Estimates, from a fitted model

Nominal ML-estimated Debye characteristic temperature of Sb6RuRh [Im-3, No. 204]: 264 K
Nominal ML-estimated Debye characteristic temperature of Ti3Sn [P63/mmc]: 270 K
Nominal ML-estimated Debye characteristic temperature of MgO3Ti0.98Zr0.02: 636 K
Nominal ML-estimated Debye characteristic temperature of Li2AlV: 482 K
Nominal ML-estimated Debye characteristic temperature of Nd2Cd7Ge5: 323 K
Nominal ML-estimated Debye characteristic temperature of Zr(CrO4)2: 299 K
Nominal ML-estimated Debye characteristic temperature of Mo2PC: 834 K
Nominal ML-estimated Debye characteristic temperature of F2: 157 K
Nominal ML-estimated Debye characteristic temperature of Pd5AgP: 275 K
Nominal ML-estimated Debye characteristic temperature of H17Pb20N3O3: 185 K
Nominal ML-estimated Debye characteristic temperature of GeAu2: 119 K
Nominal ML-estimated Debye characteristic temperature of Bi2Ni: 196 K